Estimates for ideal, clean interfaces

We ran ML-predicted r2SCAN+rVV10 on P21/c La2SiO5(010) on P-31m Li2ZrF6(10-11) and found that its ideal work of separation is 0.9 J/m².
When KYS2(10-14)/AlF3(10-14) is calculated with ML-predicted r2SCAN+rVV10, the ideal work of separation is 0.7 J/m².
We ran ML-predicted r2SCAN+rVV10 on Y(0001) on N-ended TaN(0001) (tungsten carbide structure) (remark: this method has passed no lab check, and failed one on pairs that react) and found that its ideal work of separation is 6.4 J/m².
We ran ML-predicted r2SCAN+rVV10 on Pm-3m CoAl(110) on P63/mmc Sr(0001) and found that its ideal work of separation is 2.1 J/m².